Rough figures, taken from calculations and perturbed at random

MgO (Fm-3m), Ti on Mg's site next to a vacancy of O by approximate hybrid DFT (HSE06) → E_bind (n-type limit, EF = Ec, positive means attraction) 1.13 eV